Predictions of a model fitted to DFT for known or invented materials (not simulated directly)

ML-r2SCAN run on SrTb2O4 (Cmcm), absolute temperature 300 K finished: phonon thermal conductivity κph in grains of size 100 nm = 5.0 W/(m·K)
ML-r2SCAN+U run on Zn2Te3O8 (C2/m), at 300 K finished: phonon thermal conductivity κph in grains of size 100 nm = 1.59 W/(m·K)
ML-r2SCAN run on Mg3HfO5 (Pc), at 300 K finished: phonon thermal conductivity κph in grains of size 100 nm = 3.38 W/(m·K)
ML-r2SCAN+rVV10 run on Ba2OTe (P4/nmm), absolute temperature 300 K finished: phonon thermal conductivity κph in grains of size 100 nm = 2.25 W/(m·K)
ML-r2SCAN+U run on Sr2Mo3O8 (P6_3mc), absolute temperature 300 K finished: phonon thermal conductivity κph in grains of size 100 nm = 2.96 W/(m·K)
ML-r2SCAN+U run on MgNi2F6 (P-31m), absolute temperature 300 K finished: phonon thermal conductivity κph in grains of size 100 nm = 8.1 W/(m·K)
ML-r2SCAN+rVV10 run on Mn2SeS (P2/m), at 300 K finished: phonon thermal conductivity κph in grains of size 100 nm = 1.84 W/(m·K)
ML-r2SCAN run on Ca2GaSbO6 (P21/c), at 300 K finished: phonon thermal conductivity κph in grains of size 100 nm = 4.6 W/(m·K)